Machine-learning estimates, not calculations

I4/mcm Ir3Si(001) on Im-3m Ta(110) | ML-estimated r2SCAN+rVV10 | W_sep 6.46 J/m2
body-centered cubic Nb(100)/B2 TlCl(110) stack | ML-estimated r2SCAN+rVV10 (remark: this method failed a lab check: work of separation) | W_sep 1.38 J/m2
γ-Ni(110)/tetragonal BaHfN₂(001) stack | ML-estimated r2SCAN+rVV10 (remark: this method failed a lab check: work of separation) | W_sep 1.02 J/m2
I-42m Ag2BaGeS4(001) on Pa-3 MgTe2(100) | ML-estimated r2SCAN+rVV10 | W_sep 0.72 J/m2
P42/mnm Ti2N(210) on Pnma Li3PO4(101) | ML-estimated r2SCAN+rVV10 (remark: this method failed a lab check: work of separation) | W_sep 1.25 J/m2
tetragonal TiAl₃(001)/A15 Nb₃Au(100) stack | ML-estimated r2SCAN+rVV10 | W_sep 4.17 J/m2
inverse perovskite Ti₃AlN(100)/tetragonal SnO₂(100) stack | ML-estimated r2SCAN+rVV10 (remark: this method failed a lab check: work of separation) | W_sep 3.61 J/m2
Chevrel-phase Mo₃Te₄(101̄1)/ferroelectric orthorhombic HfO₂(100) stack | ML-estimated r2SCAN+rVV10 (remark: this method failed a lab check: work of separation) | W_sep 0.72 J/m2
F-43m AlSb(111)B on P-3m1 BaMg2P2(0001) | ML-estimated r2SCAN+rVV10 | W_sep 1.15 J/m2
Ir(001) bonded to Sb₂O₃(100) | ML-estimated r2SCAN+rVV10 (remark: this method failed a lab check: a work of adhesion's change between two substrates) | W_sep 1.04 J/m2
P-AuBr(001)/half-Heusler TaRuSb(110) stack | ML-estimated r2SCAN+rVV10 | W_sep 1.49 J/m2
cubic LaP(100)/rhombohedral Sb₂Te₂Se(0001) stack | ML-estimated r2SCAN+rVV10 | W_sep 0.43 J/m2
monoclinic MgV₂O₆(001)/cubic SiGe(110) stack | ML-estimated r2SCAN+rVV10 | W_sep 0.76 J/m2
cubic ZrRh₃(111)/hexagonal Pt₂B(0001) stack | ML-estimated r2SCAN+rVV10 | W_sep 4.2 J/m2
orthorhombic ThS₂(001)/rhombohedral B(101̄1) stack | ML-estimated r2SCAN+rVV10 | W_sep 1.93 J/m2
monoclinic Cu₆Sn₅(100)/cubic spinel ZnAl₂S₄(110) stack | ML-estimated r2SCAN+rVV10 (remark: this method failed a lab check: work of separation) | W_sep 0.84 J/m2
Pnma Co2Si(101) on Pbcn Rh2O3(010) | ML-estimated r2SCAN+rVV10 (remark: this method failed a lab check: work of separation) | W_sep 3.4 J/m2
orthorhombic Nb₅B₆(010)/β-Co(110) stack | ML-estimated r2SCAN+rVV10 | W_sep 4.21 J/m2
I4/mcm Zr2Si(001) on Pnnm FeP2(010) | ML-estimated r2SCAN+rVV10 (remark: this method failed a lab check: work of separation) | W_sep 3.51 J/m2
orthorhombic Pt₂Ge₃(201)/tetragonal Pt₂Si(112) stack | ML-estimated r2SCAN+rVV10 | W_sep 2.4 J/m2
rhombohedral Pt₂Te₃(0001)/NaCl-type KI(110) stack | ML-estimated r2SCAN+rVV10 (remark: this method failed a lab check: work of separation) | W_sep 0.23 J/m2
FeSi-type PdGa(100)/tetragonal TaO₂(110) stack | ML-estimated r2SCAN+rVV10 | W_sep 1.19 J/m2
orthorhombic SrCaSn(100)/orthorhombic Sr₂Si(100) stack | ML-estimated r2SCAN+rVV10 | W_sep 1.47 J/m2
tetragonal Hf₅Te₄(110)/cubic ScPdSb(110) stack | ML-estimated r2SCAN+rVV10 (remark: this method failed a lab check: work of separation) | W_sep 1.26 J/m2